Throughout this document, values are a machine-learned model's estimates of what the named functional would produce, not calculations or measurements. Some random noise has been added.

Note that the ML-r²SCAN segregation energy for substitutional B on the Si site at an interface site in the Ca2N (relaxed from COD 2200084)/Si(111) stack (remark: an idealized interface) is -0.6 eV.
Using ML-r²SCAN, we find that the separation energy per unit area (after relaxation, impurity kept on the side that minimizes the energy) for Mg(0001) on V-ended A15-type V3Si(001) with 10.1 O atoms per square nanometre where the two meet (remark: not checked against measurements) is 1.3 J m-2.
ML-HSE binding energy (positive if they attract) (between neutral defects) for a defect pair of germanium-site ruthenium and an oxygen interstitial defect in zinc blende Si$_{0.5}$Ge$_{0.5}$ (F$\bar{4}$3m, ordered alloy phase): 0.5 eV.
For an interstitial Cr atom paired with an interstitial Ti atom in zircon-type ZrSiO4, the ML-HSE binding energy (positive if they attract) (between neutral defects) is 1.0 eV.
This section concerns interstitial Cl at the Si(100) face beneath a layer of Er5Si3 (remark: an idealized interface), whose segregation energy per atom (most stable interface position minus a position inside the semiconductor) in ML-r²SCAN is about -6.31 eV.
The predicted interstitial trapping energy (energy before capture minus energy after, neutral charge states throughout) for the complex formed when the Nb_i defect joins a monovacancy with three In substituted in its first shell in α-Ge, using ML-HSE, is 1.7 eV.
For Sc(0001)/CrB-type VB(111) with 12.6 atoms/nm² of F between film and substrate (remark: this method has passed no lab check, and failed one on pairs that react), the relaxed separation work expected from ML-r²SCAN+rVV10 is 2.48 J m-2.
Turning to a nitrogen–zirconium defect pair (Nᵢ–Zr_Si) in zinc-blende SiGe (No. 216, an ordered alloy), the ML-HSE pairing energy (neutral defects, energy cost of separating the pair) amounts to about 1.88 eV.
With the ML-HSE functional, the binding energy (positive if they attract) (between neutral defects) for Pd incorporated on the Si sublattice next to Sr incorporated on the Si sublattice (PdSi–SrSi) in zinc blende SiGe (ordered alloy phase) works out to 1.15 eV.
